# ML estimates for possibly hypothetical materials

ML-r²SCAN with HSE06 band edges run on TiFe/AlGaN2(000-1) contact (remark: this method failed a lab check) finished: Φ_Bn = 1.51 eV
ML-r²SCAN with HSE06 band edges run on CaSi/c-BN(110) contact (remark: this method failed a lab check) finished: Φ_Bn = 1.76 eV
ML-r²SCAN with HSE06 band edges run on Ta3B4 on α-Ga2O3(0001) (remark: this method failed a lab check) finished: Φ_Bn = 0.41 eV
ML-r²SCAN with HSE06 band edges run on Y3Si5/c-BN(001) contact (remark: this method failed a lab check) finished: Φ_Bn = 3.31 eV
ML-r²SCAN with HSE06 band edges run on Ni/Si(001) contact (remark: this method failed a lab check) finished: Φ_Bn = 0.54 eV
ML-r²SCAN with HSE06 band edges run on TiGa3/6H-SiC(000-1) contact (remark: this method failed a lab check) finished: Φ_Bn = 1.32 eV
ML-r²SCAN with HSE06 band edges run on HfIr3/Ga2AsP(001) contact (remark: this method failed a lab check) finished: Φ_Bn = 0.91 eV
ML-r²SCAN with HSE06 band edges run on LuSi/diamond(110) contact (remark: this method failed a lab check) finished: Φ_Bn = 4.29 eV
ML-r²SCAN with HSE06 band edges run on RhPb on BP(001) (remark: this method failed a lab check) finished: Φ_Bn = 1.36 eV
ML-r²SCAN with HSE06 band edges run on VZn3/GaN(0001) contact (remark: this method failed a lab check) finished: Φ_Bn = 0.88 eV
ML-r²SCAN with HSE06 band edges run on VRh/ZnO(000-1) contact (remark: this method failed a lab check) finished: Φ_Bn = 0.05 eV
ML-r²SCAN with HSE06 band edges run on HfCo/GaAs(001) contact (remark: this method failed a lab check) finished: Φ_Bn = 0.46 eV